Machine-learning estimates, not calculations

formula	theory	work of separation [J/m2]
bcc W(110) grown on hexagonal Hf(10$\bar{1}$1)	ML-r2SCAN+rVV10	5.11